{"formula": "CaHfO3–K0.5Ag0.5Ta0.75Sb0.25O3 heterointerface, (001) orientation, at the in-plane lattice constant of GdScO3", "xc": "an ML model of a dielectric-dependent hybrid + spin-orbit coupling", "remark": "this method failed a lab check", "conduction band offset Ec(K0.5Ag0.5Ta0.75Sb0.25O3) − Ec(CaHfO3) [eV]": -2.54}